Task: estimate the ML-r2SCAN+rVV10 result for ThTiHfN [#160].
Answer: ΔHf -0.9 eV atom⁻¹

Task: estimate the ML-HSEsol result for Hf2Ge4Bi6O21 [#12].
Answer: ΔHf -1.9 eV atom⁻¹

Task: estimate the ML-r2SCAN result for PdNi4N [#15].
Answer: ΔHf 0.1 eV atom⁻¹

Q: What does ML-r2SCAN+rVV10 give for Rb2OSBr4 [Cmcm]?
A: The ΔHf is -1.2 eV atom⁻¹.

Q: What does ML-r2SCAN+rVV10 give for ordered Hg0.5Cd0.5S [#216]?
A: The ΔHf is -0.5 eV atom⁻¹.

Q: What does ML-HSE06 give for Ga2RbCsSi14Te24 [#2]?
A: The ΔHf is -0.3 eV atom⁻¹.

Task: estimate the ML-r2SCAN result for Pr3Cu3Sb4 [I-43d].
Answer: ΔHf -0.9 eV atom⁻¹

Task: estimate the ML-r2SCAN result for Sn2Fe6B [#189].
Answer: ΔHf 0.1 eV atom⁻¹